Output of a DFT surrogate for known or invented materials.

Ca2In4P6Sb in P63/mmc, No. 194 | ML-r2SCAN+rVV10 | estimated band gap 0.00 eV
Ti2PSe2 (2L) | ML-r2SCAN+rVV10 (remark: this method failed a lab check) | work of separation 0.374 J/m²
NiRh2Ge in Fm-3m, (110) surface | ML-DFT (r2SCAN) | adsorption energy of O by r2SCAN 0.33 eV
CaTi2IrO8 in Cmmm | ML-DFT (r2SCAN) (remark: without LO-TO splitting) | top optical phonon 798 cm⁻¹
MgNiO2 in P42/mmc, No. 131 | ML-r2SCAN+rVV10, averaged at 300 K | mean hole mass 1.70 mₑ
MnNb14Zr3 in P63/mmc, No. 194, Mn vacancy diffusion, path: the easiest | ML-r2SCAN on a learned potential's paths | migration barrier 1.49 eV
CuGaS5SnZn in I212121, No. 24 | ML-DFT (r2SCAN) | estimated band gap 0.80 eV
amorphous Si57Y39Al4 oxide | ML-r2SCAN with HSE06's shift (remark: a learned potential made the glass; this method failed a lab check) | estimated Tauc gap 6.43 eV
(1 0 1)-oriented BaMg2Pd3SnTe4 surface in Pnma, No. 62 | ML-DFT (r2SCAN) | work function 4.18 eV
MgNi3Si2 in P63/mmc, No. 194 | ML-r2SCAN, quasi-harmonic to first order | mean linear thermal expansion at 300 K by r2SCAN 13.2 10⁻⁶/K
GeO5SiZn in R3, No. 146 | ML-DFT (r2SCAN) | energy of formation -2.16 eV per atom
Al18BeCa17S27Se18 in P3m1, No. 156 | ML-vdW-DF-cx | estimated band gap 1.69 eV
Y6Sc6MnSn6N4 in P4/nmm | ML-DFT (r2SCAN) | bulk modulus 91 GPa
TiIr/Si(100) stack, with B segregation | ML-DFT (r2SCAN) | interface energy 0.68 J/m²
Co73Ta14B13 glass (at.%) | ML-DFT (r2SCAN) (remark: a learned potential made the glass) | formation energy 0.02 eV/atom
LaAg3Al4O12 in Im-3 | ML-hybrid DFT (HSE06) | electronic permittivity 5.27